According to ML-r2SCAN meta-GGA, Co4Mg2MnNb5O20 in P1 has an optical dielectric constant calculated with r2SCAN of 5.11.